These calculated values have been blurred a little, so none is exact.

The entry for Al0.4375Ga0.5625Sb/In0.75Al0.25As on InAs(001) records the approximate HSE06 with spin–orbit coupling VBO (first layer − the second layer) as 0.69 eV.
System: the GaSb–InAlAs (In fraction 0.5625) heterointerface on In0.5625Al0.4375As(001); functional: approximate HSE06 with spin–orbit coupling; VBO (first layer − the second layer): about 1.31 eV.
What does approximate dielectric-dependent hybrid with spin–orbit coupling give for the VBO (first layer − the second layer) of the β-(Al0.625Ga0.375)2O3–β-AlGaO3 heterointerface on β-Al1.25Ga0.75O3(−201) (remark: this method failed a lab check: barrier for holes)? about 0.01 eV.
Our approximate HSE06 with spin–orbit coupling estimate of the VBO (first layer − the second layer) for the AlGaSb (Al fraction 0.125)–AlSb heterointerface on Al0.375Ga0.625Sb(001) is 0.37 eV.
Using approximate HSE06 with spin–orbit coupling, we find that the VBO (first layer − the second layer) for the GaAsSb (Sb fraction 0.8125)–GaSb heterointerface on InAs(001) is about 0.14 eV.
For the InPSb (Sb fraction 0.375)–InAlAs (In fraction 0.6875) heterointerface on In0.875Al0.125As(001), the VBO (first layer − the second layer) expected from approximate HSE06 with spin–orbit coupling is 0.1 eV.
Question: For the AlAsSb (Sb fraction 0.4375)–In0.3125Al0.375Ga0.3125As0.6875Sb0.3125 heterointerface on AlAs0.5625Sb0.4375(001), what is the VBO (first layer − the second layer) in approximate HSE06 with spin–orbit coupling? Answer: 0.0 eV.
Within approximate HSE06 with spin–orbit coupling, the VBO (first layer − the second layer) for the CdSTe (Te fraction 0.625)–CdMgTe (Cd fraction 0.6875) heterointerface on CdTe(001) comes to about 0.21 eV.
